According to ML-r2SCAN, YHfMo14 (Cmmm) has a Drude plasma frequency of 5.58 eV.
According to ML-r2SCAN, In2RhHf2 (P4/mbm) has a Drude plasma frequency of 2.84 eV.
At the ML-r2SCAN level, Sc4Ga2CN (P-3m1) shows a Drude plasma frequency of 3.77 eV.
At the ML-r2SCAN level, Fe3GaYb6C10 (Pmmm) shows a Drude plasma frequency of 1.27 eV.
At the ML-r2SCAN level, AgSr2Ba (Pnma) shows a Drude plasma frequency of 1.59 eV.
According to ML-r2SCAN, Sn3ZnTi12 (Pmmm) has a Drude plasma frequency of 2.12 eV.
According to ML-r2SCAN, V5Ti2Si (Pbam) has a Drude plasma frequency calculated with r2SCAN of 2.23 eV.
At the ML-r²SCAN+U level, RuGaFeO6 (P-31c) shows a Drude plasma frequency of 1.41 eV.
At the ML-r2SCAN level, Rh4IrZn4Mg3La (P3121) shows a Drude plasma frequency of 3.12 eV.
At the ML-r2SCAN level, Ti2Al3CoTa3 (P-62m) shows a Drude plasma frequency of 2.41 eV.
At the ML-r2SCAN level, GeRh4Ga (C2/m) shows a Drude plasma frequency of 4.32 eV.
At the ML-r2SCAN level, Mn4GeAs3 (Pmm2) shows a Drude plasma frequency of 4.23 eV.
At the ML-r2SCAN level, Mo2In2Ce4Se3 (P-31c) shows a Drude plasma frequency of 1.49 eV.
According to ML-r2SCAN, Co2Mn5Ge (I4/mmm) has a Drude plasma frequency of 2.92 eV.
According to ML-r2SCAN, IrSrBaLiO6 (P4/nmm) has a Drude plasma frequency of 1.39 eV.
At the ML-r2SCAN level, Zr4NiBi2 (P-3m1) shows a Drude plasma frequency of 2.56 eV.